# Output of a DFT surrogate for materials that may not exist

With ML-r2SCAN+rVV10, we obtain for As0.39Sb0.35Te0.26 glass (remark: a learned potential made the glass) a density of 5.70 g/cm³.

Calculations on Zr0.33Al0.31Te0.18Se0.18 glass with ML-r2SCAN+rVV10 (remark: a learned potential made the glass) yield a density of 5.05 g/cm³.

With ML-r2SCAN meta-GGA, we obtain for glassy Fe0.77B0.13Ga0.1 (remark: a learned potential made the glass) a density of 7.49 g/cm³.

Calculations on amorphous Ge31Si29Ag40 with ML-r2SCAN+rVV10 (remark: a learned potential made the glass) yield a density of 6.59 g/cm³.

Calculations on S0.81As0.19 glass with ML-r2SCAN+rVV10 (remark: a learned potential made the glass) yield a density of 2.47 g/cm³.

With ML-r2SCAN+rVV10, we obtain for Zn0.41Sn0.21Al0.19W0.19O1.69 glass (remark: a learned potential made the glass) a density of 5.83 g/cm³.

With ML-r2SCAN+rVV10, we obtain for Si0.93Ba0.07O1.93 glass (remark: a learned potential made the glass) a density of 2.51 g/cm³.

With ML-r2SCAN+rVV10, we obtain for amorphous Hf55B34Ge6Y5 oxide (remark: a learned potential made the glass) a density of 6.85 g/cm³.